Values estimated by a neural network for materials that may not exist (not simulated directly):

GeSiO3 [No. 2] by ML-r2SCAN+rVV10 => bulk modulus 30.9 GPa
PtBe4Sc [No. 216], (111) surface by ML-DFT (r2SCAN) => γ_surf 2.03 J/m²
SrCa5W2N12 [R3] by ML-hybrid DFT (HSE06) => low-frequency dielectric constant 13.2
Sr3LaIrO6 [No. 167], at 300 K by ML-DFT (r2SCAN) => isotopically pure κph 4.0 W/m-K
V6Mo5Ni [No. 71] by ML-DFT (r2SCAN) => formation energy -0.13 eV atom⁻¹
Ca(111)/orthorhombic perovskite-type LaGaO3(100) stack by ML-r2SCAN+rVV10 (remark: this method failed a lab check) => separation work 2.03 J/m²
PdB3 [No. 1] by ML-DFT (r2SCAN) => Drude plasma frequency 2.25 eV
Mg2Sc3Al5O14 [No. 19] by ML-DFT (r2SCAN) => hole effective mass mh* 9.0 m_0